| Crystal | Symmetry | System | Method | Formation energy E_f [eV] |
|---|---|---|---|---|
| HfNb₅C₆ | C2/m, #12 | neutral V_{Nb} defect, Nb-rich | ML-r2SCAN meta-GGA | 4.54 |
| CoRuSi₂ | P2₁, #4 | neutral V_{Co} defect, Co-rich | ML-r2SCAN meta-GGA | 1.08 |